These calculated values have been blurred a little, so none is exact

[approximate HSE06] HfO2 (Pca21), Al occupying one Hf site with Mg on the Hf sublattice as its nearest neighbour (remark: the host may rearrange around Al_Hf–Mg_Hf(-1); the host may rearrange around Mg_Hf(0)): binding energy (positive if they attract) (Al_Hf(-1) + Mg_Hf(0) → Al_Hf–Mg_Hf(-1)) = 2.1 eV